ML estimates for known or invented materials (not calculations).

According to ML-r2SCAN+rVV10 with HSE06 band edges, RuAl(110) deposited on Nb2O5(110) has an electron barrier of 0.85 eV.